At the ML-RPBE level, the (10-10) surface of Mo12FeSb3 [P-6] shows an E_ad of O using RPBE of -1.19 eV. According to ML-r2SCAN, the (10-10) surface plane of hexagonal SrAg2V3 [P6/mmm, No. 191] has a r²SCAN adsorption energy of H of -0.79 eV. At the ML-r2SCAN level, the (11-21) surface plane of hexagonal ErNiIn [P-62m, No. 189] shows a r²SCAN adsorption energy of H of -0.83 eV. At the ML-RPBE level, the (311) surface plane of cubic ZnAu7 [Fm-3m, No. 225] shows a CO adsorption energy (RPBE) of -0.15 eV. At the ML-RPBE level, the (103) surface plane of orthorhombic In8CuSb2 [Immm, No. 71] shows an E_ad of H using RPBE of 0.43 eV. According to ML-RPBE, the (100) surface plane of orthorhombic Hf3RhO [Cmcm, No. 63] has an OH adsorption energy (RPBE) of -2.32 eV. According to ML-r2SCAN, the (010) surface plane of monoclinic NiGe2P3 [Cc, No. 9] has a r²SCAN adsorption energy of H2O of -0.72 eV. At the ML model of the study of adsorption in HSE06 (starting from r²SCAN's structures) level, the (11-2) surface plane of monoclinic Er2Cu3Zn [Cm, No. 8] shows an E_ads of CO (HSE06) of -1.46 eV. At the ML-r2SCAN level, the (011) surface plane of orthorhombic SrGaAsO [Cmcm, No. 63] shows a r²SCAN adsorption energy of H of 0.08 eV. At the ML model of the study of adsorption in HSE06 (starting from r²SCAN's structures) level, the (100) surface plane of orthorhombic Gd3NSe3 [Pnma, No. 62] shows a hybrid-DFT (HSE06) adsorption energy for *N of 1.56 eV. According to ML-RPBE, the (100) surface of AuPS3 [P42/mnm] has an E_ad of N using RPBE of 2.00 eV. At the ML-RPBE level, the (0001) surface plane of hexagonal La2Tc3Ga [P63/mmc, No. 194] shows an E_ad of O using RPBE of -0.95 eV.